| compound | space group | case | theory | VBM depth below vacuum [eV] |
|---|---|---|---|---|
| Ba2Ga2SeS4 | P-3m1 | (0001) facet | ML-r²SCAN+rVV10 | 4.61 |